crystal; space group; functional; remark; result
rhombohedral ordered Na0.625Li0.375Cl; R-3m, no. 166; ML-r2SCAN; -; shear modulus 17.3 GPa
Ir3Ru on amorphous HfO2; -; ML-r2SCAN; a learned potential made the glass; unrelaxed work of separation 1.97 J/m²
HfPdSn(100)/SnO(001) interface; -; ML-r2SCAN+rVV10; this method failed a lab check; work of separation 1.03 J/m²
ZrH on an InP(110) substrate; -; ML-r2SCAN with HSE06 band edges; this method failed a lab check; electron barrier 0.29 eV
amorphous Ni49Al26Si25 oxide; -; ML-r2SCAN; a learned potential made the glass; static dielectric constant 8.4
melt-quenched amorphous SiC:H (55 at.% Si, 19 at.% C and 26 at.% H, 2.361 g/cc); -; ML-r2SCAN+rVV10; a learned potential made the glass; Young's modulus 124 GPa
melt-quenched amorphous La30.8B9.2O60; -; ML-r2SCAN with HSE06's shift; "a learned potential made the glass; this method failed a lab check"; predicted Tauc gap 5.24 eV
Tl2ZrI6; R-3; ML-HSE06+D3; -; predicted band gap 2.44 eV